| compound | functional | remark | work per unit area to separate the interface without relaxation [J m-2] |
|---|---|---|---|
| film of Co3Lu on amorphous HfSiO4 | ML-r²SCAN | a learned potential made the glass | 2.16 |
| film of largely disordered AuHf on amorphous Al2O3, with 2 O/nm² at the interface | ML-r²SCAN | a learned potential made the glass | 3.39 |
| film of FeRu on amorphous SiO2 | ML-r²SCAN | a learned potential made the glass | 0.94 |
| crystalline Ir3HfN4 on amorphous SiO2 | ML-r²SCAN | a learned potential made the glass | 0.68 |
| film of AlNb on amorphous HfO2, with 2 O/nm² at the interface | ML-r²SCAN | a learned potential made the glass | 2.78 |
| film of crystalline Ti3LaC4 on amorphous HfO2 | ML-r²SCAN | a learned potential made the glass | 3.18 |
| film of crystalline Re3Al on amorphous HfO2, with 7 O/nm² at the interface | ML-r²SCAN | a learned potential made the glass | 2.79 |
| film of In3Ir on amorphous HfO2, with 2 O/nm² at the interface | ML-r²SCAN | a learned potential made the glass | 1.61 |